Machine-learning estimates for known or invented materials:

Task: estimate the ML model of the study of adsorption in HSE06 (starting from r²SCAN's structures) result for the KP$_{6}$ (110) surface (No. 221).
Answer: HSE06 ΔE$_{ads}$(O) 0.11 eV

Task: estimate the ML-BEEF-vdW, on RPBE's structures result for the TiZnCu$_{2}$ (010) surface (No. 38).
Answer: adsorption energy ΔE$_{ads}$ of CO calculated with the BEEF-vdW functional -1.78 eV

Q: What does an ML model of the study of adsorption in HSE06 (starting from r²SCAN's structures) give for the ordered Hf$_{0.75}$Zr$_{0.25}$As$_{0.5}$P$_{0.5}$ (01-12) surface (No. 156)?
A: The HSE06 ΔE$_{ads}$(O) is -1.93 eV.

Q: What does an ML model of the study of adsorption in HSE06 (starting from r²SCAN's structures) give for the Fe$_{6}$MoReSi$_{16}$ (001) surface (No. 51)?
A: The HSE06 ΔE$_{ads}$(Cl) is -1.25 eV.

Task: estimate the ML-BEEF-vdW, on RPBE's structures result for the Re (10-13) surface (No. 194).
Answer: O adsorption energy (BEEF-vdW) -1.38 eV

Task: estimate the ML model of the study of adsorption in HSE06 (starting from r²SCAN's structures) result for the Zr$_{5}$BSb$_{3}$ (10-10) surface (No. 193).
Answer: HSE06 ΔE$_{ads}$(S) -2.78 eV

Q: What does an ML model of the study of adsorption in HSE06 (starting from r²SCAN+rVV10's structures) give for the (110) surface of In7GaAs8 (F-43m)?
A: The HSE06 ΔE$_{ads}$(O) is 1.22 eV.

Q: What does an ML model of the study of adsorption in HSE06 (starting from r²SCAN's structures) give for the BaCuS$_{2}$ (001) surface (No. 129)?
A: The HSE06 ΔE$_{ads}$(Cl) is -0.06 eV.

Q: What does ML-RPBE give for the K$_{2}$SnBi (130) surface (No. 57)?
A: The RPBE-calculated sulfur adsorption energy ΔE_S* is -1.10 eV.

Task: estimate the ML model of the study of adsorption in HSE06+D4 (starting from r²SCAN's structures) result for a (11-1)-oriented surface of Mn$_{14}$Ni$_{41}$(Ni$_{2}$) (No. 2).
Answer: HSE06+D4 adsorption energy of oxygen -0.59 eV

Q: What does ML-r²SCAN give for the MgPd$_{2}$Si (130) surface (No. 63)?
A: The meta-GGA (r2SCAN) adsorption energy for *O is -0.94 eV.

Task: estimate the ML model of the study of adsorption in HSE06+D4 (starting from r²SCAN's structures) result for the (0001) surface of Li2CuO (P63/mmc).
Answer: HSE06+D4 adsorption energy of hydrogen -0.36 eV

Q: What does an ML model of the study of adsorption in HSE06+D4 (starting from r²SCAN's structures) give for the (111) surface of ZrBSi2 (P4/nmm)?
A: The CO adsorption energy (HSE06+D4) is -1.43 eV.

Q: What does ML-r²SCAN give for the Fe$_{4}$Al$_{2}$GeSi$_{2}$ (100) surface (No. 12)?
A: The meta-GGA (r2SCAN) adsorption energy for *O is -1.19 eV.

Q: What does ML-RPBE give for the (011) surface of VGaCo6 (C222)?
A: The RPBE-calculated oxygen adsorption energy ΔE_O* is -0.93 eV.

Q: What does an ML model of the study of adsorption in HSE06+D4 (starting from r²SCAN's structures) give for the Mn$_{4}$Al$_{3}$Si$_{4}$ (100) surface (No. 139)?
A: The HSE06+D4 adsorption energy of hydrogen is -0.77 eV.

Q: What does ML-RPBE give for the (010) surface of CoRu5Al6 (Immm)?
A: The RPBE adsorption energy of CO is -1.98 eV.

Task: estimate the ML model of the study of adsorption in HSE06 (starting from r²SCAN's structures) result for the HfTi$_{4}$Nb (102) surface (No. 11).
Answer: HSE06 ΔE$_{ads}$(H) -1.26 eV

Task: estimate the ML-RPBE result for the Rh$_{3}$IrIn$_{4}$ (103) surface (No. 123).
Answer: RPBE-calculated nitrogen adsorption energy ΔE_N* 0.58 eV

Q: What does ML-r²SCAN give for the Fe$_{3}$NiCu$_{5}$ (0001) surface (No. 166)?
A: The meta-GGA (r2SCAN) adsorption energy for *O is 0.42 eV.

Q: What does an ML model of the study of adsorption in HSE06+D4 (starting from r²SCAN's structures) give for the Nd$_{3}$Se$_{2}$I$_{5}$ (100) surface (No. 62)?
A: The HSE06+D4 adsorption energy of hydrogen is 1.20 eV.

Q: What does ML-RPBE give for the Cr$_{16}$LaB$_{15}$ (111) surface (No. 38)?
A: The RPBE adsorption energy of OH is -1.12 eV.

Task: estimate the ML-r²SCAN result for the (103) surface of TlPd2Sb2 (I4/mmm).
Answer: meta-GGA (r2SCAN) adsorption energy for *C 4.25 eV

Q: What does ML-RPBE give for the (10-11) surface of La6PaGa3Co3 (R3m)?
A: The RPBE-calculated carbon adsorption energy ΔE_C* is 1.75 eV.